Estimates, from a fitted model

Columns: ML-estimated formation enthalpy [eV per atom]; ML-estimated volume per atom [Å³]; ML-estimated thermal conductivity [W/m·K]; ML-estimated polycrystalline Young's modulus [GPa]; ML-estimated bulk modulus [GPa]
V7Ge2 = -0.34, 13.59, 15.8, 184, 170
SeMoO6 = -1.28, 13.90, 3.51, 63, 32
PbPtO2 = -0.86, 15.27, 4.80, 87, 100
AlAg7 = -0.04, 16.77, 163, 87, 100
LiYb$_{2}$OF$_{5}$ = -3.91, 11.70, 2.62, 121, 90
Cs2AgBr3 = -1.58, 38.5, 0.314, 15.9, 14
YAu$_{3}$ = -0.66, 19.31, 37.2, 90, 110
LiFeF$_{4}$ = -2.77, 11.06, 3.87, 85, 61
FeH$_{2}$ = 0.00, 6.18, 21.1, 178, 120
LaBe2 (Imma) = -0.02, 18.19, 15.3, 79, 58
V$_{5}$Si$_{2.95}$N$_{0.05}$ = -0.61, 13.16, 8.9, 292, 200
HfAl$_{2.41}$Zn$_{0.59}$ = -0.44, 16.94, 37.8, 189, 110
Eu2Ge2Se7 = -1.07, 26.7, 1.05, 43.3, 36
Y$_{2}$S$_{3}$I$_{6}$Br$_{12}$ = -0.70, 36.4, 0.68, 14.9, 11
In$_{2}$Hg = -0.06, 24.9, 47.0, 22.8, 43
TmIn$_{2}$As$_{3}$ = -0.65, 25.5, 2.39, 70, 61